NaGdSiS4 (P-1) | ML-r2SCAN meta-GGA | mean lattice thermal conductivity with one isotope of each element at 300 K by the Boltzmann equation in r2SCAN 0.84 W/(m K)
LiSr3TaO6 (R-3c), at 300 K | ML-r2SCAN meta-GGA | isotopically pure lattice thermal conductivity 1.82 W/(m K)
barium molybdate (I4_1/amd) | ML-r2SCAN meta-GGA | mean lattice thermal conductivity with one isotope of each element at 300 K by the Boltzmann equation in r2SCAN 3.3 W/(m K)
LaYB2S6 (P2_1/c), at 300 K | ML-r2SCAN meta-GGA | isotopically pure lattice thermal conductivity 1.36 W/(m K)
YGeF7 (P21), at 300 K | ML-r2SCAN meta-GGA | isotopically pure lattice thermal conductivity 2.00 W/(m K)
Ba2MgO3 (C2/c), at 300 K | ML-r2SCAN meta-GGA | isotopically pure lattice thermal conductivity 2.01 W/(m K)
Ra2Zr9ZnB3N17 (Cc), at 300 K | ML-r2SCAN meta-GGA | isotopically pure lattice thermal conductivity 2.66 W/(m K)
LaY3S6 (P2_1/m), at 300 K | ML-r2SCAN meta-GGA | isotopically pure lattice thermal conductivity 3.5 W/(m K)